Values estimated by a neural network for materials that may not exist (not first-principles results)

ML-r2SCAN predicts that the lanthanum palladium germanide LaPdGe (P6<sub>3</sub>/mmc) has a resistivity ρ at 300 K of 70 uOhm cm.
ML-r2SCAN+rVV10 with HSE06 band edges predicts that a nitrogen dopant on a selenium site in GeAsSe (C2/m) (at the chemical potential limit most favorable to the defect) (remark: further charges may be stable) has a formation energy (E<sub>F</sub> = E<sub>g</sub>/2) of 2.8 eV.